These calculated values have been blurred a little, so none is exact.

In the case of a substitutional S impurity at the O site adjacent to a substitutional Sr impurity at the Hf site (S_O–Sr_Hf) in monoclinic hafnium oxide, the metastable transition level ε(0/−) measured from the VBM from approximate HSE06 is 3.32 eV.
Note that the approximate HSE06 metastable transition level ε(2+/+) measured from the VBM for a substitutional In impurity at the Ga site adjacent to a native Ga interstitial (In_Ga–Gaᵢ) in β-gallium oxide is 3.13 eV.
At the approximate r²SCAN level, the metastable transition level ε(0/−) measured from the VBM for a substitutional As impurity at the Ge site adjacent to a Ge vacancy (As_Ge–V_Ge) in rutile germanium dioxide (remark: the host may rearrange around As_Ge–v_Ge(0); As_Ge–v_Ge can rearrange into a lower defect) is 0.83 eV.
The entry for a substitutional Ta impurity at the Hf site adjacent to interstitial N (Ta_Hf–Nᵢ) in monoclinic hafnium oxide (P2₁/c, monoclinic) (remark: Ta_Hf–N_i can rearrange into a lower defect) records the approximate r²SCAN metastable transition level ε(2+/+) measured from the VBM as about 1.27 eV.
Note that the approximate PBE0 metastable transition level ε(−/2−) measured from the VBM for N on O's site next to Sc on Hf's site in HfO2 (Pca21) is 3.07 eV.
Q: What is the approximate HSE06 metastable transition level ε(3−/4−) measured from the VBM for Ti on Hf's site next to a vacancy of Hf in HfSiO4 (I41/amd) (remark: Ti_Hf–v_Hf(-4) may not be converged)? A: 1.4 eV.
Question: For a substitutional F impurity at the O site adjacent to a substitutional Ga impurity at the Zr site (F_O–Ga_Zr) in monoclinic zirconia (P2₁/c, monoclinic), what is the metastable transition level ε(−/2−) measured from the VBM in approximate r²SCAN? Answer: 3.59 eV.
